All results below come from a machine-learned surrogate that estimates what the named method would give; none is a calculation or measurement. Some random noise has been added.

For TiN(001) bonded to MoB(112) with S at a dose of 9.1e14 cm^-2 in between (remark: this method has passed no lab check, and failed one on pairs that react), surrogate r²SCAN+rVV10 gives the relaxed separation energy per unit area as about 1.3 J/m2.
If surrogate HSE06 is used for the Li-Ti pair (Li_i–Ti_Ge) in α-Ge, the resulting binding energy of the complex (positive means attraction) for neutral defects is 0.8 eV.
In the surrogate HSE06 description of the complex formed by Mg on the Zn site and Pd on the Zn site in zinc oxide, the E$_b$ for neutral defects (> 0 is attractive) is 0.6 eV.
The surrogate r2SCAN prediction for the relaxed interfacial work of separation of Mg(0001) deposited over 1.4e15 atoms/cm² of O on W-ended WC(0001) (remark: not checked against measurements) is about 1.0 J/m2.
Turning to a Ta–Y defect pair (Ta_i–Y_Si) in zinc-blende Si0.5Ge0.5 (an ordered alloy), the surrogate HSE06 binding energy Eb (neutral defects, positive if bound) amounts to 1.73 eV.
